Calculated results with some random noise added

HfO2 [Pca21], In on the Hf site / approximate HSE06 (remark: the host may rearrange around In_Hf(+1)) / (+1/0) level measured from the valence band maximum 0.69 eV
wurtzite GaN [P63mc], Ge_Ga-O_N complex / approximate HSE06 / neutral complex dissociation energy 0.25 eV